Estimates, from a fitted model

compound | ML-estimated bandgap [eV]
AgGe<sub>4</sub>O<sub>16</sub>Y<sub>5</sub> is 4.52
CsPbI<sub>2.08</sub>Br<sub>0.92</sub> is 1.96
Li<sub>9</sub>N<sub>3.7</sub>O<sub>0.3</sub> (Pm-3m) is 1.98
In<sub>2</sub>BP<sub>2.97</sub>Y<sub>0.03</sub>O<sub>12</sub> is 5.39
Ba3AsCl3O3 is 4.22
Sr<sub>2</sub>HfGa<sub>2</sub>S<sub>7</sub> is 2.83
Dy0.2La3.8InScS9 is 2.00
KNdO2 (I41/amd) is 5.09
Li<sub>0.735</sub>Na<sub>0.245</sub>MnO<sub>2</sub> is 2.14
K<sub>1.95</sub>Ag<sub>0.05</sub>Dy<sub>2</sub>Ti<sub>3</sub>O<sub>10</sub> is 3.32
KZnPO<sub>3.8</sub>Te<sub>0.2</sub> is 5.19
ZnErTlTe3 is 1.18
Ba<sub>3</sub>Bi<sub>2</sub>O<sub>7</sub> is 0.92
CsCdCO3F is 4.98
CH<sub>6</sub>NSiI<sub>3</sub> is 2.77
Y<sub>3</sub>GaCuSe<sub>7</sub> is 1.78